Machine-learning estimates, not calculations

According to ML-HSE06, a single Te atom replacing C immediately neighbouring the O_i defect in 4H-SiC (remark: shallow levels aren't counted) has a transition level above valence band (+2/0) of 1.4 eV.

According to ML-predicted HSE06, Ca on Hf's site next to interstitial N in monoclinic HfO2 (remark: shallow levels aren't counted) has a ε(-3/-5) referenced to the valence band edge of 4.14 eV.

According to surrogate HSE06, the nearest-neighbour configuration of an extra Cr atom between lattice sites and a vacancy on the O sublattice in corundum (Al2O3) (remark: shallow levels aren't counted) has an energy of the 0/-1 transition above the valence band top of 6.87 eV.